Estimates for ideal, clean interfaces

Task: estimate the ML-estimated r2SCAN+rVV10 result for orthorhombic ZrGe2(010) deposited on perovskite KTaO3(110) (remark: this method failed a lab check: work of separation).
Answer: work of interfacial separation 1.7 J m⁻²

Task: estimate the ML-estimated r2SCAN+rVV10 result for cubic TmAu(111) deposited on pyrite-type PdAs2(111).
Answer: work of interfacial separation 3.09 J m⁻²

Q: What does ML-estimated r2SCAN+rVV10 give for α-MoB(001) deposited on cubic HfN(100)?
A: The work of interfacial separation is 3.95 J m⁻².

Task: estimate the ML-estimated r2SCAN+rVV10 result for cubic YP(100) deposited on L12 ThRh3(100).
Answer: work of interfacial separation 4.31 J m⁻²

Q: What does ML-estimated r2SCAN+rVV10 give for body-centered tetragonal In(001) deposited on rhombohedral Th3N4(0001) (remark: this method failed a lab check: work of separation)?
A: The work of interfacial separation is 0.84 J m⁻².

Q: What does ML-estimated r2SCAN+rVV10 give for monoclinic TaAs2(20-1) deposited on rhombohedral SrCN2(11-20) (remark: this method failed a lab check: work of separation)?
A: The work of interfacial separation is 0.78 J m⁻².

Q: What does ML-estimated r2SCAN+rVV10 give for P-62m Yb3Si5(10-11) on Im-3m Mo(100)?
A: The work of interfacial separation is 4.06 J m⁻².

Task: estimate the ML-estimated r2SCAN+rVV10 result for β-WP2(010) deposited on MAX-phase Zr2InN(10-10).
Answer: work of interfacial separation 2.44 J m⁻²

Q: What does ML-estimated r2SCAN+rVV10 give for cubic RuAl(110) deposited on rhombohedral TlBiTe2(01-12) (remark: this method failed a lab check: work of separation)?
A: The work of interfacial separation is 1.69 J m⁻².

Task: estimate the ML-estimated r2SCAN+rVV10 result for fcc Pd(100) deposited on tetragonal Bi2O2Se(103) (remark: this method failed a lab check: work of separation).
Answer: work of interfacial separation 1.79 J m⁻²

Task: estimate the ML-estimated r2SCAN+rVV10 result for CsCl-type YbPd(111) deposited on AlB2-type YSi2(11-20).
Answer: work of interfacial separation 2.72 J m⁻²

Task: estimate the ML-estimated r2SCAN+rVV10 result for Fm-3m Al(110) on P6/mmm YGa2(11-20).
Answer: work of interfacial separation 1.84 J m⁻²

Q: What does ML-estimated r2SCAN+rVV10 give for cubic YMg(110) deposited on hexagonal Ru(10-11)?
A: The work of interfacial separation is 3.91 J m⁻².

Task: estimate the ML-estimated r2SCAN+rVV10 result for TaN(10-10) (P-6m2) deposited on tetragonal LaOF(001) (remark: this method failed a lab check: work of separation).
Answer: work of interfacial separation 1.07 J m⁻²

Q: What does ML-estimated r2SCAN+rVV10 give for Pm-3m PdCu3(110) on P42/mnm IrO2(100)?
A: The work of interfacial separation is 2.37 J m⁻².

Task: estimate the ML-estimated r2SCAN+rVV10 result for hexagonal LaGa2(0001) deposited on tetragonal Zr5Te4(100).
Answer: work of interfacial separation 1.04 J m⁻²

Q: What does ML-estimated r2SCAN+rVV10 give for tetragonal Ni3P(101) deposited on rhombohedral Bi4Se3(0001)?
A: The work of interfacial separation is 1.21 J m⁻².

Q: What does ML-estimated r2SCAN+rVV10 give for Fm-3m TiC(100) on Im-3m W(100)?
A: The work of interfacial separation is 6.27 J m⁻².

Q: What does ML-estimated r2SCAN+rVV10 give for orthorhombic Pd3B(010) deposited on trigonal Ta2C(0001)?
A: The work of interfacial separation is 4.19 J m⁻².

Task: estimate the ML-estimated r2SCAN+rVV10 result for hexagonal Mg(0001) deposited on orthorhombic SrCaSi(001) (remark: this method failed a lab check: work of separation).
Answer: work of interfacial separation 0.98 J m⁻²

Task: estimate the ML-estimated r2SCAN+rVV10 result for I41/amd YSi2(001) on R-3m RbHoS2(11-20) (remark: this method failed a lab check: work of separation).
Answer: work of interfacial separation 0.68 J m⁻²

Q: What does ML-estimated r2SCAN+rVV10 give for cubic AuZn(110) deposited on hexagonal TaS2(0001)?
A: The work of interfacial separation is 0.94 J m⁻².

Q: What does ML-estimated r2SCAN+rVV10 give for the K(110)/YF3(001) (β-YF3 type) interface (remark: this method failed a lab check: a work of adhesion's change between two substrates)?
A: The work of separation (WoS) is 0.55 J m⁻².

Task: estimate the ML-estimated r2SCAN+rVV10 result for cubic TmAu(110) deposited on Mn5Si3-type Y5Si3(10-10).
Answer: work of interfacial separation 2.45 J m⁻²

Q: What does ML-estimated r2SCAN+rVV10 give for hexagonal TlInS2(0001) deposited on rhombohedral KErTe2(0001)?
A: The work of interfacial separation is 0.56 J m⁻².

Q: What does ML-estimated r2SCAN+rVV10 give for L12 Ni3Si(110) deposited on C40 NbGe2(10-10)?
A: The work of interfacial separation is 4.27 J m⁻².

Task: estimate the ML-estimated r2SCAN+rVV10 result for orthorhombic Ta3N5(001) deposited on tetragonal LaOF(101).
Answer: work of interfacial separation 1.47 J m⁻²

Q: What does ML-estimated r2SCAN+rVV10 give for the Sc(0001)/YSi(010) (CrB type) interface (remark: this method has passed no lab check, and failed one on pairs that react)?
A: The work of separation (WoS) is 2.05 J m⁻².

Task: estimate the ML-estimated r2SCAN+rVV10 result for Fm-3m TbAs(100) on P4/mmm NbIr(101).
Answer: work of interfacial separation 2.49 J m⁻²

Q: What does ML-estimated r2SCAN+rVV10 give for R-3m PtCoO2(01-12) on Fd-3m Si(111) (remark: this method failed a lab check: work of separation)?
A: The work of interfacial separation is 2.59 J m⁻².

Q: What does ML-estimated r2SCAN+rVV10 give for Pm-3m Ni3Si(110) on Fm-3m Co2FeAl(110)?
A: The work of interfacial separation is 4.3 J m⁻².

Q: What does ML-estimated r2SCAN+rVV10 give for orthorhombic HfSi2(021) deposited on 1T-PdTe2(0001)?
A: The work of interfacial separation is 1.06 J m⁻².